These calculated values have been blurred a little, so none is exact

hexagonal boron nitride, (N_B–Mg_B) defect complex by approximate DFT-HSE06 -> E_bind (neutral pair from neutral constituents, positive if bound) 2.49 eV